amorphous In62Ga27Zn11 oxide was studied in ML-r²SCAN+rVV10 (remark: a learned potential made the glass), where its density (d) equals 6.38 g/cm³. The (130) surface of Y4GaZrTe4 [I4/m] was studied in ML-DFT-PBEsol, where its work function equals 3.34 eV. The (100) surface of Ga2MoO4(SeO3)2 [Pnma] was studied in ML-DFT-r2SCAN, where its γ_surf equals 0.41 J/m2. Interstitial H in TbNbS4 [C2/c] was studied in ML-DFT-HSE06 (remark: further charges may be stable; 4f levels left out), where its acceptor level (0/-) above E_v equals 1.83 eV. Within ML-DFT-r2SCAN, the (10-1) surface of Tb14Ga7Pt8Au [C2/m] is found to have a work function of 3.25 eV. Within ML-DFT-HSE06, orthorhombic YAsO4 [Cmcm] is found to have an estimated energy band gap of 5.79 eV. Ru (0001) (P6_3/mmc) on CrB (010) (Cmcm) was studied in ML-r²SCAN+rVV10 (remark: this method failed a lab check), where its work of separation (WoS) equals 5.57 J/m2. Within ML-DFT-r2SCAN, orthorhombic LaNiGa2 [Cmmm] is found to have an E_f of -0.67 eV per atom.